Machine-learning estimates, not calculations

Si at the O position adjacent to Mn in an interstitial position in cubic Y₂O₃ (space group Ia3̄) was studied in ML-HSE, where its binding energy of the complex for E_F at midgap (isolated defects minus complex) equals 1.53 eV.

Ga at the Ca position adjacent to Nb at the Ca position in cubic CaF₂ (space group Fm3̄m) was studied in ML-estimated HSE, where its binding energy of the complex for (Ga_Ca-Nb_Ca)³⁺ formed from Ga_Ca⁺ + Nb_Ca²⁺ (isolated defects minus complex) equals -0.28 eV.

K in an interstitial position adjacent to a native O interstitial in β-Ga₂O₃ (space group C2/m) was studied in surrogate HSE (remark: shallow levels aren't counted), where its transition level ε(+/2+) measured from the VBM equals 0.99 eV.

Within estimated HSE, Cu in an interstitial position adjacent to Na in an interstitial position in monoclinic HfO₂ (space group P2₁/c) (remark: shallow levels aren't counted) is found to have a transition level ε(2+/3+) measured from the VBM of 2.12 eV.

Within ML-predicted HSE, Ge at the Be position adjacent to Li in an interstitial position in wurtzite BeO (space group P6₃mc) (remark: shallow levels aren't counted) is found to have a transition level ε(−/+) measured from the VBM of 6.95 eV.

Within estimated HSE, Ag at the Si position adjacent to Y at the Hf position in zircon-type HfSiO₄ is found to have a binding energy of the complex for (Ag_Si-Y_Hf)²⁻ formed from Ag_Si⁻ + Y_Hf⁻ (isolated defects minus complex) of -0.04 eV.

Within estimated r²SCAN, Sn diffusing interstitially in cubic In₂O₃ (space group Ia3̄) (bixbyite, q = +2) is found to have a migration barrier of 1.38 eV.

Within surrogate HSE, Zn on Ge's site next to interstitial Na in rutile GeO2 (space group P42/mnm) is found to have a binding energy of the complex for E_F at the VBM (isolated defects minus complex) of 0.2 eV.

N-vacancy-assisted migration of N-site Ga in cubic TiN (space group Fm3̄m) (rock-salt) was studied in ML-r²SCAN, where its migration barrier equals 3.72 eV.

W migration by the interstitial mechanism in ZnSe (space group F-43m) (zinc-blende, charge +2) was studied in surrogate r²SCAN, where its migration barrier equals 1.06 eV.

Sb diffusing interstitially in cubic Cu₂O (space group Pn3̄m) (cuprite, q = +3) was studied in ML-HSE, where its migration barrier equals 0.96 eV.

N in an interstitial position adjacent to a native Si interstitial in Si-I was studied in estimated HSE (remark: shallow levels aren't counted), where its transition level ε(−/+) measured from the VBM equals 1.09 eV.